Estimates for ideal, clean interfaces

Calculations on the HfSi(001)/hexagonal Co(10-11) interface with ML-r2SCAN+rVV10 yield an interfacial work of separation of 3.45 J/m^2. With ML-r2SCAN+rVV10, we obtain for the CoAl(110)/KrF2(101) interface (remark: this method failed a lab check: work of separation) an interfacial work of separation of 5.23 J/m^2. Calculations on the Ti3AlC2(0001)/TaAs(103) interface with ML-r2SCAN+rVV10 yield an interfacial work of separation of 3.71 J/m^2. Calculations on the GdTaO4(001)/TiNiSn(100) interface with ML-r2SCAN+rVV10 yield an interfacial work of separation of 1.26 J/m^2. Calculations on the Ti2O(0001)/GeAsSe(001) interface with ML-r2SCAN+rVV10 (remark: this method failed a lab check: work of separation) yield an interfacial work of separation of 2.45 J/m^2. With ML-r2SCAN+rVV10, we obtain for Pmmn Cu3Al(001) on R-3m NaTmS2(0001) (remark: this method failed a lab check: work of separation) an interfacial work of separation of 0.55 J/m^2. With ML-r2SCAN+rVV10, we obtain for the CoPt(001)/HfIr3(111) interface an interfacial work of separation of 4.75 J/m^2. With ML-r2SCAN+rVV10, we obtain for the Ca(110)/KDyS2(10-14) interface (remark: this method failed a lab check: work of separation) an interfacial work of separation of 1.05 J/m^2. Calculations on the TaN(11-20) [P-6m2]/TbAs(100) interface with ML-r2SCAN+rVV10 yield an interfacial work of separation of 2.2 J/m^2. Calculations on P42/mnm FeF2(001) on F-43m YNiBi(100) with ML-r2SCAN+rVV10 yield an interfacial work of separation of 1.68 J/m^2. Calculations on Pnma NaMgF3(101) on Cmc21 Rb2S3(010) with ML-r2SCAN+rVV10 yield an interfacial work of separation of 0.68 J/m^2. Calculations on the ZrMo2(110)/Pd7Se2(001) interface with ML-r2SCAN+rVV10 yield an interfacial work of separation of 4.5 J/m^2. With ML-r2SCAN+rVV10, we obtain for the V3Si(110)/Nb5Ge3(211) interface an interfacial work of separation of 4.38 J/m^2. Calculations on Fm-3m Pt(111) on Pbcn FeAl3Si2(110) with ML-r2SCAN+rVV10 yield an interfacial work of separation of 4.56 J/m^2. With ML-r2SCAN+rVV10, we obtain for the LuS(100)/Cr3C2(100) interface an interfacial work of separation of 2.87 J/m^2. With ML-r2SCAN+rVV10, we obtain for the TaSi2(10-10)/PdSb2(110) interface an interfacial work of separation of 2.59 J/m^2. Calculations on P6/mmm LaCu2(10-11) on P21/c Pd7Se2(10-1) with ML-r2SCAN+rVV10 yield an interfacial work of separation of 3.02 J/m^2. Calculations on the Ti2C(111)/SrSn(010) interface with ML-r2SCAN+rVV10 yield an interfacial work of separation of 1.69 J/m^2. With ML-r2SCAN+rVV10, we obtain for the TiAl3(001)/Sm2O2S(01-11) interface (remark: this method failed a lab check: work of separation) an interfacial work of separation of 1.62 J/m^2. With ML-r2SCAN+rVV10, we obtain for the Ag2GeS3(100)/GaAs(110) interface an interfacial work of separation of 0.35 J/m^2. Calculations on F-43m CuI(110) on F-43m BeS(110) with ML-r2SCAN+rVV10 yield an interfacial work of separation of 0.2 J/m^2. Calculations on the VIr3(111)/MgSe(100) interface with ML-r2SCAN+rVV10 (remark: this method failed a lab check: work of separation) yield an interfacial work of separation of 1.42 J/m^2. With ML-r2SCAN+rVV10, we obtain for Fd-3m MgCu2(110) on C2/c Nb2O5(111) (remark: this method failed a lab check: work of separation) an interfacial work of separation of 1.74 J/m^2. With ML-r2SCAN+rVV10, we obtain for the Li(110)/TiB2(10-11) interface an interfacial work of separation of 2.26 J/m^2.